Estimates from a network trained on simulations (not simulated directly).

- Cd8B7AlP8Se8 [#1]: ML-r²SCANh predicted bandgap energy 2.25 eV
- amorphous As47Hf33P20 oxide: ML-r²SCAN+rVV10 (remark: a learned potential made the glass) ΔEf -2.45 eV per atom
- AuSn/F-terminated diamond(100) Schottky junction: ML-r2SCAN meta-GGA interface energy E_int -3.39 J m⁻²
- In0.375Ga0.625As0.875Sb0.125/In0.8125Al0.1875As0.25P0.75 heterojunction, (001) orientation, at the in-plane lattice constant of GaAs0.375Sb0.625: ML-HSE06 with spin–orbit coupling (remark: this method failed a lab check) valence band discontinuity ΔEv (positive if higher in the first layer) 0.52 eV